Estimated by a model fitted to DFT

estimated HSE06 gives a nearest-neighbor pair of a K_i interstitial and substitutional La on the Zr sublattice in HfZrO4 in Pc (an ordered alloy) a binding energy (attraction positive) for La_Zr(+1) + K_i(+1) → La_Zr–K_i(+2) of 0.11 eV.
ML-HSE06 predicts that a single Co interstitial and Bi on the Si sublattice on neighbouring sites in c-Si (remark: shallow levels aren't counted) has a position of the +1/0 level above the VBM of 0.83 eV.
ML-predicted HSE06 predicts that O on Si's site next to interstitial Na in α-quartz SiO2 (remark: shallow levels aren't counted) has a 0/-1 transition level relative to the CBM (downward) of 3.81 eV.
surrogate HSE06 gives Na on Hf's site next to a vacancy of O in monoclinic HfO2 (remark: shallow levels aren't counted) a thermodynamic +2/+1 level above the valence band of 0.36 eV.
ML-predicted HSE06 gives the C-on-Si substitution and an extra Na atom between lattice sites side by side in orthorhombic Si2N2O (remark: shallow levels aren't counted) a ε(+1/-1) − E_V of 4.13 eV.
ML-HSE06 predicts that the nearest-neighbour configuration of Ni at an interstitial site and Zn substituting for Ga in wurtzite GaN in P63mc (remark: shallow levels aren't counted) has a E(0/-1) − E_VBM of 2.48 eV.
ML-predicted HSE06 gives Be at a site normally held by Al and Zn on the Al sublattice side by side in α-Al2O3 a charge-conserving binding energy for Be_Al(0) + Zn_Al(-1) → Be_Al–Zn_Al(-1) of 0.27 eV.
ML-estimated HSE06 predicts that the B_C-Zn_C complex in 4H-SiC has an energy released by the reaction B_C(0) + Zn_C(+1) → B_C–Zn_C(+1) of 1.36 eV.